Estimated by a model fitted to DFT

| compound | method | remark | work of separation [J/m²] |
|---|---|---|---|
| RuB$_2$ (001) [Pmmn]/LuPd (100) [Pm$\bar{3}$m] stack | surrogate r2SCAN+rVV10 | - | 3.8 |
| Fe$_3$Al$_2$Si$_4$ (010) [Cmcm]/TbMg (100) [Pm$\bar{3}$m] stack | surrogate r2SCAN+rVV10 | - | 3.2 |
| 4H SiC(0001)A on C2/m MnPS3(001) | surrogate r2SCAN+rVV10 | - | 1.4 |
| LaRh (010) [Cmcm]/Ba$_5$Sb$_4$ (100) [Cmce] stack | surrogate r2SCAN+rVV10 | this method failed a lab check: work of separation | 1 |
| Pd$_3$Sn (111) [Pm$\bar{3}$m]/Ba$_2$Nb$_5$O$_9$ (001) [P4/mmm] stack | surrogate r2SCAN+rVV10 | - | 1.4 |
| Cu (100) [Fm$\bar{3}$m]/LaRu$_2$ (110) [Fd$\bar{3}$m] stack | surrogate r2SCAN+rVV10 | - | 3.2 |
| Im-3m Li(100) on Cmcm ZrSi2(010) | surrogate r2SCAN+rVV10 | - | 2.5 |
| P2/c ScNbO4(110) on Fm-3m Cs2TeCl6(110) | surrogate r2SCAN+rVV10 | - | 0.3 |
| InNbO$_4$ (010) [P2/c]/MgI$_2$ (0001) [P$\bar{3}$m1] stack | surrogate r2SCAN+rVV10 | - | 0.3 |
| YMg (110) [Pm$\bar{3}$m]/MgPd (111) [Pm$\bar{3}$m] stack | surrogate r2SCAN+rVV10 | - | 2.8 |
| P63/mmc TiSe(10-10) on I4/mmm Sr2TiO4(001) | surrogate r2SCAN+rVV10 | this method failed a lab check: work of separation | 0.3 |
| Mo (111) [Im$\bar{3}$m]/Ru$_5$Si$_3$ (110) [Pbam] stack | surrogate r2SCAN+rVV10 | - | 5.1 |